Crystal & Space group & Theory & Static k value \\
\hline
AgMg$_2$AlO$_4$ & P4$_2$22, #93 & ML-r2SCAN & 9.1 \\
CaGa$_2$O(BO$_3$)$_2$ & R$\bar{3}$c, #167 & ML-r2SCAN & 6.49 \\
CsRbBeAg$_2$AsP & P2$_1$2$_1$2$_1$, #19 & ML-r²SCANh & 9.8 \\
BaSi$_2$O$_2$N$_2$ & Cmc2$_1$, #36 & ML-r2SCAN & 11.8 \\
BeMnVF$_6$ & P4$_2$nm, #102 & ML-PBEsol+U & 5.81 \\
Sm$_3$ScO$_6$ & Cmc2$_1$, #36 & ML-r2SCAN & 15.6 \\
LaTiSbO$_6$ & P$\bar{3}$1c, #163 & ML-r2SCAN & 21.6 \\
BaSrS4O14 & Pa-3 & ML-r2SCAN & 6.24 \\
ZnHfWO$_6$ & R3, #146 & ML-r2SCAN & 36.4 \\
Na$_4$UGe$_2$Mo$_5$O$_{22}$ & Cc, #9 & ML-PBEsol+U & 12.0 \\
C10H9N3O3 & P-1 & ML-r²SCAN and HSE06 & 4.19 \\
Rb$_3$Na$_4$Cd$_3$AgCl$_{14}$ & P1, #1 & ML-r²SCAN and r²SCAN+rVV10 & 7.2 \\
(H$_3$O)Ga(H$_5$O$_2$)F$_5$·2H$_2$O & Pc, #7 & ML-r²SCAN and r²SCAN+rVV10 & 5.29 \\
AgAsS$_2$ & C2/c, #15 & ML-r2SCAN & 11.4 \\
Mn$_2$ZrO$_6$ & C2/m, #12 & ML-r²SCAN, with HSE06's ε∞ & 22.8 \\
BaScO2Br & P4/mmm & ML-r2SCAN & 25.1 \\